Ca2ZnSb2 (space group Ibam), at 300 K | ML-r2SCAN+rVV10 | isotopically pure lattice thermal conductivity 1.92 W/(m K)
Cs6LiGaSb4 (space group P21/m), temperature: 300 | ML-r2SCAN | isotopically pure average lattice thermal conductivity at 300 K (r2SCAN, BTE) 0.279 W/(m K)
GaAl2Sb3 (space group Cc), at 300 K | ML-r2SCAN+rVV10 | isotopically pure lattice thermal conductivity 38 W/(m K)
CoAuS2 (space group R-3m), at 300 K | ML-r2SCAN | isotopically pure lattice thermal conductivity 34 W/(m K)
Ba(BF4)F (space group Amm2), at 300 K | ML-r2SCAN | isotopically pure lattice thermal conductivity 1.01 W/(m K)
Ba2MoO5 (space group C2/c), at 300 K | ML-r2SCAN | isotopically pure lattice thermal conductivity 1.25 W/(m K)
lithium tellurite (space group P-1), temperature: 300 | ML-r2SCAN | isotopically pure average lattice thermal conductivity at 300 K (r2SCAN, BTE) 3.6 W/(m K)
K5In6FeCu3SiTe16 (space group I-4), temperature: 300 | ML-r2SCAN+rVV10 | isotopically pure average lattice thermal conductivity at 300 K (r2SCAN, BTE) 0.44 W/(m K)
Ag5YS4 (space group C2/m), temperature: 300 | ML-r2SCAN+rVV10 | isotopically pure average lattice thermal conductivity at 300 K (r2SCAN, BTE) 0.44 W/(m K)
Be2V2Co4RuO13 (space group Fd-3m), at 300 K | ML-r2SCAN+U | isotopically pure lattice thermal conductivity 9.7 W/(m K)
Sr3Gd3I2BrO6 (space group P-1), at 300 K | ML-r2SCAN | isotopically pure lattice thermal conductivity 1.85 W/(m K)
Ba6Te3SeS2 (space group C2/m), at 300 K | ML-r2SCAN+rVV10 | isotopically pure lattice thermal conductivity 3.2 W/(m K)
Sc3BO6 (space group Cmc21), at 300 K | ML-r2SCAN | isotopically pure lattice thermal conductivity 5.7 W/(m K)
ordered ZnSn0.5Ge0.5AsP (space group P1), at 300 K | ML-r2SCAN+rVV10 | isotopically pure lattice thermal conductivity 22.0 W/(m K)
BaTl2Hg2S4 (space group C2/c), at 300 K | ML-r2SCAN+rVV10 | isotopically pure lattice thermal conductivity 0.50 W/(m K)
PbTiO4 (space group Cmmm), temperature: 300 | ML-r2SCAN | isotopically pure average lattice thermal conductivity at 300 K (r2SCAN, BTE) 9.8 W/(m K)
Al2Si2O7 (space group P21/c) | ML-r2SCAN | isotopically pure average lattice thermal conductivity at 300 K (r2SCAN, BTE) 18.4 W/(m K)
Cd3SeS2 (space group P-3m1), at 300 K | ML-r2SCAN+rVV10 | isotopically pure lattice thermal conductivity 1.88 W/(m K)
ordered CGe0.75Sn0.25 (space group P-43m), temperature: 300 | ML-r2SCAN | isotopically pure average lattice thermal conductivity at 300 K (r2SCAN, BTE) 146 W/(m K)
NaZn2GaTe2S2 (space group I-4), temperature: 300 | ML-r2SCAN | isotopically pure average lattice thermal conductivity at 300 K (r2SCAN, BTE) 2.76 W/(m K)
CdSe2 (space group Pa-3), at 300 K | ML-r2SCAN | isotopically pure lattice thermal conductivity 1.59 W/(m K)
monoclinic LiV2(PO4)3, at 300 K | ML-r2SCAN+U | isotopically pure lattice thermal conductivity 2.53 W/(m K)
CdReO3 (space group Pnma), at 300 K | ML-r2SCAN+U | isotopically pure lattice thermal conductivity 3.7 W/(m K)
Tl4Bi6Se5O10 (space group Aem2) | ML-r2SCAN+rVV10 | isotopically pure average lattice thermal conductivity at 300 K (r2SCAN, BTE) 0.66 W/(m K)
CsTl2VSe4 (space group P1), temperature: 300 | ML-r2SCAN | isotopically pure average lattice thermal conductivity at 300 K (r2SCAN, BTE) 0.240 W/(m K)
Co2Mn3O8 (space group C2/m), at 300 K | ML-r2SCAN+U | isotopically pure lattice thermal conductivity 21.7 W/(m K)
TlGdW2O8 (space group C2/c), at 300 K | ML-r2SCAN | isotopically pure lattice thermal conductivity 1.97 W/(m K)
Au2GaBSe4 (space group I-4), temperature: 300 | ML-r2SCAN | isotopically pure average lattice thermal conductivity at 300 K (r2SCAN, BTE) 0.45 W/(m K)
Zn2TeSe (space group P-4m2) | ML-r2SCAN | isotopically pure average lattice thermal conductivity at 300 K (r2SCAN, BTE) 13.8 W/(m K)
Hf4CdIn2SnO14 (space group C2/c), at 300 K | ML-r2SCAN | isotopically pure lattice thermal conductivity 4.5 W/(m K)
Ca2NI (space group R-3m), temperature: 300 | ML-r2SCAN | isotopically pure average lattice thermal conductivity at 300 K (r2SCAN, BTE) 4.4 W/(m K)
Ga2Cu2SiTe3S3 (space group C2), at 300 K | ML-r2SCAN+rVV10 | isotopically pure lattice thermal conductivity 4.9 W/(m K)